Compound, Space group, Theory, Universal anisotropy factor AU
monoclinic OsPt₃Si₄, "Pm, #6", ML-r2SCAN meta-GGA, 0.31
La2Mg2Si, Cmmm, ML-r2SCAN meta-GGA, 1.30
orthorhombic Nd₂NiB₁₀, "Pbam, #55", ML-r2SCAN meta-GGA, 0.33
cubic CoFe₅O₈, "Pm3̄n, #223", ML-r2SCAN+U, 0.252